Machine-learning estimates, not calculations

Formula  Symmetry  Case  Method  Result
HfZrO4  Pc  B on Hf's site next to Mn on Zr's site, an ordered alloy  ML-HSE06 hybrid DFT  complex binding energy (B_{Hf}′ + Mn_{Zr}′′ ⇌ (B_{Hf}–Mn_{Zr})′′′, positive = bound) 0.07 eV
diamond cubic silicon  Fd-3m  Cl-Ni pair (Cl_{i}–Ni_{i})  ML-predicted HSE06 hybrid DFT  complex binding energy (Cl_{i}• + Ni_{i}× ⇌ (Cl_{i}–Ni_{i})•, positive = bound) 0.27 eV
α-aluminum oxide  -  Ni-O pair (Ni_{i}–O_{i})  estimated HSE06 hybrid DFT  complex binding energy (Ni_{i}• + O_{i}× ⇌ (Ni_{i}–O_{i})•, positive = bound) 0.72 eV
4H-SiC  P63mc  interstitial Cl next to interstitial N  ML-HSE06 hybrid DFT  complex binding energy (Cl_{i}• + N_{i}× ⇌ (Cl_{i}–N_{i})•, positive = bound) 1.16 eV
o-hafnia  Pca2_1  In-Ti pair (In_{Hf}–Ti_{Hf})  estimated HSE06 hybrid DFT  complex binding energy (neutral defects, positive = bound) 0.21 eV
wurtzite aluminum nitride  P6_3mc  Si-Sn pair (Si_{N}–Sn_{Al})  ML-estimated HSE06 hybrid DFT  complex binding energy (neutral defects, positive = bound) 3.69 eV
monoclinic zirconium dioxide  P2_1/c  K-Nb pair (K_{Zr}–Nb_{Zr})  ML-HSE06 hybrid DFT  complex binding energy (K_{Zr}′′′ + Nb_{Zr}• ⇌ (K_{Zr}–Nb_{Zr})′′, positive = bound) 0.89 eV
hexagonal germania  -  Sn-Y pair (Sn_{Ge}–Y_{Ge})  ML-estimated HSE06 hybrid DFT  complex binding energy (Fermi level at the host's own trapped hole's level, positive = bound) 0.29 eV
beta-gallium(III) oxide  C2/m  Br-F pair (Br_{O}–F_{i})  surrogate HSE06 hybrid DFT  complex binding energy (Fermi energy at the conduction band edge, positive = bound) 0.82 eV
wurtzite gallium nitride  -  Be-Co pair (Be_{Ga}–Co_{i})  surrogate HSE06 hybrid DFT  complex binding energy (Fermi energy at the conduction band edge, positive = bound) 1.15 eV